Estimates for ideal, clean interfaces

{"formula": "Pd3P2S8(0001) [P-3m1]/CaO2H2(0001) [P-3m1] interface", "xc": "ML-r2SCAN+rVV10", "work of interfacial separation [J/m2]": 0.1}
{"formula": "Zr(0001) coating on ThO2(111)", "xc": "ML-r2SCAN+rVV10", "remark": "this method failed a lab check: a work of adhesion's change between two substrates", "work of separation (WoS) [J/m2]": 1.7}
{"formula": "W(110) [Im-3m]/AgInTe2(001) [I-42d] interface", "xc": "ML-r2SCAN+rVV10", "remark": "this method failed a lab check: work of separation", "work of interfacial separation [J/m2]": 2.4}
{"formula": "I4/m Ti4O5(100) on Pbcn FeAl3Si2(001)", "xc": "ML-r2SCAN+rVV10", "work of interfacial separation [J/m2]": 2.3}
{"formula": "NiAl(110) [Pm-3m]/LaPd3(100) [Pm-3m] interface", "xc": "ML-r2SCAN+rVV10", "work of interfacial separation [J/m2]": 3.4}
{"formula": "P63/mmc PtSn(10-10) on I-42d MgGeP2(110)", "xc": "ML-r2SCAN+rVV10", "remark": "this method failed a lab check: work of separation", "work of interfacial separation [J/m2]": 1.6}
{"formula": "CuZn(110) on WO2(100) (tugarinovite structure)", "xc": "ML-r2SCAN+rVV10", "remark": "this method has passed no lab check, and failed one on pairs that react", "work of separation (WoS) [J/m2]": 1.4}
{"formula": "I4/mcm CuAl2(110) on Fm-3m Be2C(111)", "xc": "ML-r2SCAN+rVV10", "remark": "this method failed a lab check: work of separation", "work of interfacial separation [J/m2]": 1.4}
{"formula": "C2/m Pt3Si(110) on Pm-3m TaIr3(111)", "xc": "ML-r2SCAN+rVV10", "work of interfacial separation [J/m2]": 4.8}
{"formula": "LaZn(110) [Pm-3m]/ScPt3(100) [Pm-3m] interface", "xc": "ML-r2SCAN+rVV10", "work of interfacial separation [J/m2]": 3.9}
{"formula": "Ir(001) coating on OsO2(110)", "xc": "ML-r2SCAN+rVV10", "remark": "this method has passed no lab check, and failed one on pairs that react", "work of separation (WoS) [J/m2]": 2.7}
{"formula": "Tl(0001) coating on Ta-ended ε-TaN-type TaN(0001)", "xc": "ML-r2SCAN+rVV10", "remark": "this method has passed no lab check, and failed one on pairs that react", "work of separation (WoS) [J/m2]": 2.8}
{"formula": "I4/mcm Co2B(110) on Pnma MoGe2(001)", "xc": "ML-r2SCAN+rVV10", "work of interfacial separation [J/m2]": 4.2}
{"formula": "Im-3m Li(110) on R-3c AlF3(10-14)", "xc": "ML-r2SCAN+rVV10", "remark": "this method failed a lab check: work of separation", "work of interfacial separation [J/m2]": 1.3}
{"formula": "Mo(110) [Im-3m]/Ni3Se2(10-11) [R32] interface", "xc": "ML-r2SCAN+rVV10", "work of interfacial separation [J/m2]": 2.8}
{"formula": "Cr5B3(101) [I4/mcm]/Co2FeAl(100) [Fm-3m] interface", "xc": "ML-r2SCAN+rVV10", "work of interfacial separation [J/m2]": 5}
{"formula": "PbTi3O7(001) [P2_1/m]/Xe(111) [Fm-3m] interface", "xc": "ML-r2SCAN+rVV10", "work of interfacial separation [J/m2]": 0.2}
{"formula": "Hf(0001) coating on TiSi(210)", "xc": "ML-r2SCAN+rVV10", "remark": "this method has passed no lab check, and failed one on pairs that react", "work of separation (WoS) [J/m2]": 3.5}
{"formula": "Ti8C5(01-15) [R-3m]/MgMoN2(10-10) [P6_3/mmc] interface", "xc": "ML-r2SCAN+rVV10", "remark": "this method failed a lab check: work of separation", "work of interfacial separation [J/m2]": 4.7}
{"formula": "In(110) [I4/mmm]/CdAs2O6(10-10) [P-31m] interface", "xc": "ML-r2SCAN+rVV10", "remark": "this method failed a lab check: work of separation", "work of interfacial separation [J/m2]": 1.6}
{"formula": "Ni5Ge3(100) [C2]/Fe(100) [Im-3m] interface", "xc": "ML-r2SCAN+rVV10", "work of interfacial separation [J/m2]": 3.8}
{"formula": "Zr(10-10) [P6_3/mmc]/NiAs(10-11) [P6_3/mmc] interface", "xc": "ML-r2SCAN+rVV10", "work of interfacial separation [J/m2]": 4}
{"formula": "ScPd3(100) [Pm-3m]/Ni3P(110) [I-4] interface", "xc": "ML-r2SCAN+rVV10", "work of interfacial separation [J/m2]": 3.1}
{"formula": "ZrW2(111) [Fd-3m]/SrSb2O6(11-20) [P-31m] interface", "xc": "ML-r2SCAN+rVV10", "remark": "this method failed a lab check: work of separation", "work of interfacial separation [J/m2]": 4.5}
{"formula": "Immm Ti3B4(001) on Pm-3m NdB6(111)", "xc": "ML-r2SCAN+rVV10", "work of interfacial separation [J/m2]": 2.6}
{"formula": "MgSc2S4(100) [Fd-3m]/SiO2(001) [P4_32_12] interface", "xc": "ML-r2SCAN+rVV10", "work of interfacial separation [J/m2]": 2.8}
{"formula": "NbGa3(112) [I4/mmm]/TiGa3(112) [I4/mmm] interface", "xc": "ML-r2SCAN+rVV10", "work of interfacial separation [J/m2]": 3.2}
{"formula": "HfRu(110) [Pm-3m]/HfO2(100) [P4_2/nmc] interface", "xc": "ML-r2SCAN+rVV10", "remark": "this method failed a lab check: work of separation", "work of interfacial separation [J/m2]": 2.1}
{"formula": "TbZn(110) [Pm-3m]/Ca2Ta2O7(110) [Fd-3m] interface", "xc": "ML-r2SCAN+rVV10", "remark": "this method failed a lab check: work of separation", "work of interfacial separation [J/m2]": 1.7}
{"formula": "Ti5Se4(110) [I4/m]/Nb3B2(111) [P4/mbm] interface", "xc": "ML-r2SCAN+rVV10", "work of interfacial separation [J/m2]": 2.7}
{"formula": "YZn(110) [Pm-3m]/Li2S(111) [Fm-3m] interface", "xc": "ML-r2SCAN+rVV10", "remark": "this method failed a lab check: work of separation", "work of interfacial separation [J/m2]": 0.8}
{"formula": "ZnO(10-10) [P6_3mc]/CaMg2N2(10-11) [P-3m1] interface", "xc": "ML-r2SCAN+rVV10", "work of interfacial separation [J/m2]": 1.4}